Machine-learning estimates, not calculations

- monoclinic HfO2 (P21/c), first-neighbour pair formed by the F-on-O substitution and the As_Hf substitutional defect: estimated HSE06 (remark: shallow levels aren't counted) -2/-4 level, VBM-referenced 5.41 eV